# A fitted model's guesses for possibly hypothetical materials (not calculations)

With ML-r2SCANh, we obtain for Sr9Ca3Al6Ga2P16 (Fdd2) a static dielectric constant of 15.2.
With ML-HSEsol, we obtain for sodium lithium titanium sulfide (NaLiTiS3) (P21/m) a static dielectric constant of 33.3.
Calculations on the interface between Cu(001) and Nb-terminated 211 MAX-structured Nb2AlC(0001) with ML-r2SCAN+rVV10 (remark: this method failed a lab check) yield a work of separation of 4.33 J/m².
Calculations on a Mg interstitial (Mg_i) in strontium magnesium oxide (SrMg2O3) (Fdd2) with ML-DD-RSH-CAM (remark: further charges may be stable) yield a transition level above valence band (+1/0) of 6.41 eV.
With ML-r2SCAN, quasi-harmonic to first order, we obtain for intermetallic TiAl3 (Pm-3m) a mean linear thermal expansion at 300 K by r2SCAN of 11.4 10⁻⁶/K.
Calculations on intermetallic Nb3Zn3Rh (Fd-3m) with ML-r2SCAN (remark: without LO-TO splitting) yield a highest zone-center phonon frequency of 287 cm⁻¹.
With ML-r2SCAN+rVV10, we obtain for Mg4Te3S (P-1) a shear modulus of 14.3 GPa.
With ML-r2SCAN+rVV10, we obtain for a (201)-oriented surface of Cd9Sb4S7O8 (C2/m) a surface energy of 0.56 J/m².